Estimates, from a fitted model

ML-estimated band gap E_g [eV]:
K3 O18 P5 Sn2: 5.39
RuS1.9Br0.05: 1.40
Mn1 O6 Pd1 Sr3: 1.57
Cs2Te0.8O0.2Br6: 1.96
Eu3 Ge2 Rb2 S8: 2.13
Ge1 Pb1 Se3: 1.56
CdInClTe1.95K0.05: 1.92
C2 Mg1 N2: 7.56
MnO0.8S1.2: 2.16
In2 Pb1 Se6 Sn1: 1.29
Cs0.3Na0.7PrGeS4: 3.12
CTe14: 0.57
Sn0.95Ge0.05Te: 0.24
Tl2Sn1.97Si0.03S5 (C2/c): 1.89
La4 O6 S6 Si3: 4.22
Si0.66C0.34: 1.69